Estimates from a network trained on simulations for materials that may not exist.

When vanadium on the Tm site in cesium thulium oxide CsTmO2 [R-3m] is calculated with ML-DD-RSH-CAM (remark: further charges may be stable; 4f levels left out), the (+/0) CTL below the CBM is 2.4 eV.
We ran ML-r²SCAN with HSE06 band edges on La_Ca in CaMg(CO3)2 [R-3] (remark: further charges may be stable) and found that its (+/0) CTL below the CBM is 1.6 eV.
When Va_P in cadmium phosphide CdP2 [P1] is calculated with ML-r²SCAN with HSE06 band edges (remark: further charges may be stable), the (+/0) CTL below the CBM is 0.8 eV.
We ran ML-r²SCAN with HSE06 band edges on In on Be's site in Be2ZrSnP4 [I-4] (remark: further charges may be stable) and found that its (+/0) CTL below the CBM is 0.0 eV.
When Se_Ag in silver oxide Ag2O3 [Fdd2] is calculated with ML-HSE06 (remark: further charges may be stable), the (+/0) CTL below the CBM is 0.1 eV.
When Rh_Mg in magnesium mercury zinc sulfide MgHgZn2S4 [I-42m] is calculated with ML-HSE06 (remark: further charges may be stable), the (+/0) CTL below the CBM is 1.7 eV.
We ran ML-HSE06 on F_Te in cesium telluride Cs2Te3 [Cmc21] (remark: further charges may be stable) and found that its (+/0) CTL below the CBM is 0.6 eV.
When Br_i in rubidium calcium bromide RbCaBr3 [Pnma] is calculated with ML-r²SCAN+rVV10 with HSE06 band edges (remark: further charges may be stable), the (+/0) CTL below the CBM is 4.3 eV.
We ran ML-r²SCAN+rVV10 with HSE06 band edges on La_Ba in barium magnesium phosphide BaMg5P10 [R-3m] (remark: further charges may be stable) and found that its (+/0) CTL below the CBM is 0.0 eV.
We ran ML-DD-RSH-CAM on Cl on O's site in C6H4N4O3Zn [P21/c] (remark: further charges may be stable) and found that its (+/0) CTL below the CBM is 3.5 eV.
When Br_S in cesium sulfide Cs2S [Fm-3m] is calculated with ML-r²SCAN+rVV10 with HSE06 band edges (remark: further charges may be stable), the (+/0) CTL below the CBM is 0.1 eV.
We ran ML-DD-RSH-CAM on F on S's site in GeS2 [I-42d] (remark: further charges may be stable) and found that its (+/0) CTL below the CBM is 2.2 eV.
When Si on B's site in Ag2GaBO4 [P-3m1] is calculated with ML-HSE06 (remark: further charges may be stable), the (+/0) CTL below the CBM is 0.0 eV.
When Si_Al in silver aluminum sulfide AgAlS2 [I-42d] is calculated with ML-r²SCAN with HSE06 band edges (remark: further charges may be stable), the (+/0) CTL below the CBM is 0.3 eV.
We ran ML-r²SCAN+rVV10 with HSE06 band edges on F on Se's site in Ag2CdSiTeSe3 [Cm] (remark: further charges may be stable) and found that its (+/0) CTL below the CBM is 0.0 eV.
We ran ML-r²SCAN with HSE06 band edges on O_i in beryllium tin oxide BeSnO3 [R-3] (remark: further charges may be stable) and found that its (+/0) CTL below the CBM is 3.3 eV.